Estimates, from a fitted model

Columns: ML-estimated band gap [eV]; ML-estimated formation enthalpy [eV/at.]; ML-estimated Debye temperature Θ_D [K]
BaIn4O7 (Pc): 3.09 -2.1 367
Bi₃BTe₀.₉₄S₀.₀₆O₉: 2.77 -1.5 278
Fe0.03Ru0.97O2: 0.58 -1.1 575
La₂Ga₀.₃₃Sb₀.₂₅Er₀.₇₅S₅: 2.19 -2.1 285
NiGeTeS₆: 1.37 -0.25 255
SrBa₂AlN₃: 1.64 -1.0 269
LaScS₃: 2.20 -2.4 330
KBiSO (R-3m): 1.64 -1.2 213
Li₂ZnSn₀.₈Ge₀.₂Se₄: 1.90 -0.9 239
Ru₀.₉₄Pt₀.₀₆S₂: 1.29 -0.67 522
Ca₂.₈₈Nd₁.₁₂Bi₃: 0.17 -1.1 196
Mn2I2O5 (P-1): 2.79 -1.2 254
O₀.₀₄S₀.₉₆: 2.67 -0.06 182
Cs₂Sn(HfSe₃)₂: 1.30 -1.4 164
Rb0.06Li0.94MgVO4: 3.37 -2.7 582
MoSe₁.₉S₀.₁: 1.52 -0.80 259
GdAu₀.₀₃N₀.₉₇: 1.38 -1.7 418
InCo₂NbO₆: 2.13 -2.0 456
Bi₁.₉Sb₀.₁S₃ (No. 62): 1.28 -0.30 193
RbLu₂AsS₇: 2.46 -1.3 219
CsHgNdS3 (Cmcm): 3.03 -1.5 178
RbSn₂P₂.₁N₀.₉O₁₂: 4.25 -2.0 395
Ru₀.₉Br₀.₁S₁.₉₆: 1.28 -0.65 500
ZnTe₀.₂₅Se₀.₇₅: 2.31 -0.79 261